- PtSnSe(100) [P213, cubic]: ML-r2SCAN VBM depth below vacuum 5.14 eV
- BiAsSe3(100) [Pnma, orthorhombic]: ML-r²SCAN+D4 VBM depth below vacuum 5.35 eV
- Ca4MoN4 [P-1], (221) surface: ML-r2SCAN VBM depth below vacuum 2.41 eV
- CsTl2VS4(001) [I-42m, tetragonal]: ML-r2SCAN VBM depth below vacuum 5.29 eV
- ZnGe3H4Br3N5(1-10) [P1, triclinic]: ML-r²SCAN+rVV10 VBM depth below vacuum 6.19 eV
- CaAl2Se4 [Cccm], (011) surface: ML-r²SCAN+rVV10 VBM depth below vacuum 6.59 eV
- BaThN2(10-10) [P63/mmc, hexagonal]: ML-r2SCAN VBM depth below vacuum 2.09 eV
- Rb2MoO4(1-10) [P-1, triclinic]: ML-r2SCAN VBM depth below vacuum 5.87 eV